* Ti₃Pt deposited on a-ZrO₂, with 2 interfacial O atoms per nm²: ML-r2SCAN (remark: a learned potential made the glass; this method failed a lab check) effective work function 3.71 eV
* ZnScO2 (R3m), (10-17) surface: ML-r2SCAN work function 3.42 eV
* monolayer PtTe2 on Zn(10-10): ML-r²SCAN+rVV10 unrelaxed work of separation 0.53 J/m²
* tetragonal AlBiCd₂La₂O₅Sb₂ (P4/nmm), at 300 K: ML-r2SCAN isotopically pure lattice thermal conductivity 2.48 W/(m K)
* non-crystalline 53.9TeO₂–33.7ZrO₂–10.7Ta₂O₅–1.7La₂O₃ (mol%): ML-r²SCAN+rVV10 (remark: a learned potential made the glass) Young's modulus 67 GPa
* trigonal intermetallic ScNi₃Zn₂ (0001) (P3̄m1): ML-r2SCAN work function 4.49 eV
* triclinic Ca₂O₇P₂ (P1̄), migration of the Ca vacancy, ion charge: 2, path: the easiest: ML-HSE06 on a learned potential's paths migration barrier 1.55 eV
* F-43m AlAs(110) on P63/mmc InGaO3(11-20), fit 2: ML-r²SCAN+rVV10 with HSE06 band edges valence offset (film less substrate) 2.74 eV
* Ge(110)/MgNb₂O₆(010) heterointerface: ML-r²SCAN+rVV10 with HSE06 band edges valence offset (film less substrate) 4.30 eV
* Pm-3m SrTiO3(100) on Pm-3m SrTiO3(110), fit 2: ML-r²SCAN+rVV10 with HSE06 band edges valence offset (film less substrate) 0.21 eV
* tetragonal intermetallic Cu₄Au₄Al (I4/mmm): ML-r2SCAN shear modulus 32.3 GPa
* VMnCAs (P-3m1): ML-r2SCAN shear modulus 89 GPa